Surrogate-model predictions

scandium trialuminide (110) [Pm-3m] on potassium hydride (100) [Fm-3m]
functional: estimated r2SCAN+rVV10
remark: this method failed a lab check: work of separation
work of separation: 0.79 J/m²

sodium bromide (100) [Fm-3m] on magnesium germanium arsenide (110) [I-42d]
functional: estimated r2SCAN+rVV10
work of separation: 0.29 J/m²

pentavanadium trisilicide (100) [I4/mcm] on AuSn(10-11) [P6₃/mmc]
functional: estimated r2SCAN+rVV10
work of separation: 3.16 J/m²

cobalt monoboride (001) [Pnma] on HfIr₃(100) [Pm-3m]
functional: estimated r2SCAN+rVV10
work of separation: 4.9 J/m²

Fm-3m Au(111) on P63mc ZnS(0001)A
functional: estimated r2SCAN+rVV10
remark: this method failed a lab check: work of separation
work of separation: 1.06 J/m²

P63/mmc Mg(10-10) on P6/mmm SrPd5(11-21)
functional: estimated r2SCAN+rVV10
work of separation: 2.91 J/m²

bismuth oxytelluride (112) [I4/mmm] on neodymium oxide (01-11) [P-3m1]
functional: estimated r2SCAN+rVV10
work of separation: 0.93 J/m²

P21/c MoO2(10-1) on Fm-3m Pt(100)
functional: estimated r2SCAN+rVV10
work of separation: 2 J/m²